Estimated by a model fitted to DFT

ML-estimated r2SCAN+rVV10 gives Pb(001) in contact with KTaO3(110) (remark: this method failed a lab check: a work of adhesion's change between two substrates) a work of separation of 0.43 J/m².

ML-estimated r2SCAN+rVV10 predicts that Pm-3m TmIn3(100) on P63/mmc MoS2(0001) (remark: this method failed a lab check: work of separation) has a work of separation of 0.98 J/m².

ML-estimated r2SCAN+rVV10 predicts that P6422 TaSi2(0001) on Fm-3m Ag(100) has a work of separation of 2.41 J/m².

ML-estimated r2SCAN+rVV10 predicts that a Dy(10-10) [P6_3/mmc]/YZn(111) [Pm-3m] stack has a work of separation of 2.31 J/m².